Within ML-HSE06, on the structure from r²SCAN+U, Ca7O6S in Cc is found to have a high-frequency dielectric constant ε∞ of 3.54.
NiSi2 on top of AlGaN2 (0001) was studied in ML-r²SCAN, where its interface energy per unit area equals 1.16 J m⁻².
As3Se4 in R-3m was studied in ML-GGA-PBEsol, where its electron-phonon resistivity at 300 K equals 58 μΩ·cm.
Within ML-r²SCAN, Ba6Sr15La4Ni30 in P-62m is found to have a shear modulus μ of 16.8 GPa.
Within an ML model of the study of adsorption in HSE06 (starting from r²SCAN's structures), the (0001) surface of BaCa3SnSi in R-3m is found to have a hybrid-DFT (HSE06) adsorption energy for *O of -0.48 eV.
Within ML-r²SCAN+rVV10, Si0.5Te0.34Ge0.16 glass (remark: a learned potential made the glass) is found to have a Young's modulus of elasticity of 47.4 GPa.
ZrSe3 in P21/m was studied in ML-r²SCAN+rVV10 (remark: without LO-TO splitting), where its top zone-centre optical mode equals 310 1/cm.
The (0001) surface of Mn2Zn5Ge3P10 in P-31c was studied in ML-BEEF-vdW, on RPBE's structures, where its BEEF-vdW adsorption energy of CO equals -0.42 eV.
Within ML-r²SCAN+rVV10, the interface between CuPd (110) and MgWO4 (010) (remark: this method failed a lab check) is found to have a work of interfacial separation per unit area of 0.79 J m⁻².
Within ML-r²SCAN with HSE06 band edges, VNi3 on top of AlGaN2 (000-1) (remark: this method failed a lab check) is found to have a barrier height ΦBn of 2.01 eV.
Within ML-r²SCAN+rVV10, Rb4Bi2Te7 in C2/c is found to have a bulk modulus B of 14.9 GPa.
Th2CuAu3 in P6/mmm was studied in ML-r²SCAN, where its predicted band-gap energy equals 0.00 eV.
Within ML-r²SCAN+rVV10, the (10-11) surface of Mg2GdO3 in P-3m1 is found to have a work function Φ of 3.10 eV.
Within ML-r²SCAN, a neutral La vacancy in La2GaGe in Amm2 (La-rich) is found to have a formation enthalpy of 2.87 eV.
Within ML-r²SCAN, YIr3Ge2 in P6/mmm (remark: without LO-TO splitting) is found to have a top zone-centre optical mode of 304 1/cm.
Within ML-r²SCAN with HSE06's shift, amorphous Si74La18Al8 oxynitride with 46% N (remark: a learned potential made the glass; this method failed a lab check) is found to have a predicted optical gap E_opt from Tauc extrapolation of 4.83 eV.